Estimates for ideal, clean interfaces

formula  theory  remark  work of separation [J/m²]
Pmmn Cu3Al(021) on Cmcm Y3Ge4(001)  estimated r²SCAN+rVV10  -  2.16
P63/mmc Pm(0001) on Pm-3n Nb3Pt(111)  estimated r²SCAN+rVV10  -  3.49
InGaSb2(100) (P-4m2) [zincblende (110)] on top of FeSi(110) (P213)  estimated r²SCAN+rVV10  -  2.14
F-43m GaAs(100) on P21/c Ca3WO6(001)  estimated r²SCAN+rVV10  -  1.49
ZrB12(100) (Fm-3m) on top of MgSc2S4(100) (Fd-3m)  estimated r²SCAN+rVV10  this method failed a lab check: work of separation  1.07
SrNb4O6(001) (P4/mmm) on top of CoGe(110) (C2/m)  estimated r²SCAN+rVV10  -  1.45
LaRh(010) (Cmcm) on top of RhTe(10-10) (P63/mmc)  estimated r²SCAN+rVV10  -  1.72
TaN-terminated Ta2N(10−11) (ε-Fe2N structure)–Pb(111) interface  estimated r²SCAN+rVV10  this method has passed no lab check, and failed one on pairs that react  1.55
Fm-3m ThN(111) on Pm-3m TbHg(110)  estimated r²SCAN+rVV10  -  2.47
C2/m TaSb2(001) on P63/mmc Nb4AlC3(0001)  estimated r²SCAN+rVV10  -  3.78
Ru2Si(100) (Pnma) on top of Ru(0001) (P63/mmc)  estimated r²SCAN+rVV10  -  4.74
CaF2(110) (fluorite structure)–CuPd(110) interface  estimated r²SCAN+rVV10  this method failed a lab check: a work of adhesion's change between two substrates  0.69
Nb5Se4(100) (I4/m) on top of Fe2B(101) (I4/mcm)  estimated r²SCAN+rVV10  -  1.65
TaRu(101) (P4/mmm) on top of NiF2(100) (P42/mnm)  estimated r²SCAN+rVV10  this method failed a lab check: work of separation  2.15
LaSe(100) (Fm-3m) on top of CaTi2O4(001) (Cmcm)  estimated r²SCAN+rVV10  -  1.08
Dy(0001) (P63/mmc) on top of Zn(0001) (P63/mmc)  estimated r²SCAN+rVV10  -  2.2
Mo3Ge(111) (Pm-3n) on top of Zn(0001) (P63/mmc)  estimated r²SCAN+rVV10  -  3.26
Ga(111) (Cmce) on top of CoGe2(110) (Cmce)  estimated r²SCAN+rVV10  -  2.52
Cmcm NbB(001) on P63/mmc ScAl3C3(0001)  estimated r²SCAN+rVV10  this method failed a lab check: work of separation  2.25
VSi2(11−21) (C40 structure)–Os(0001) interface  estimated r²SCAN+rVV10  this method has passed no lab check, and failed one on pairs that react  4.73
ThNi2(10-11) (P6/mmm) on top of AlN(10-10) (P63mc)  estimated r²SCAN+rVV10  this method failed a lab check: work of separation  2.79
NbAs(001) (I41md) on top of RhSi(100) (P213)  estimated r²SCAN+rVV10  -  4.65
P-6m2 MoP(10-11) on I4/mcm CuAl2(110)  estimated r²SCAN+rVV10  -  3.27
Y(0001) on LiCl(001) (rock salt structure)  estimated r²SCAN+rVV10  this method failed a lab check: a work of adhesion's change between two substrates  0.45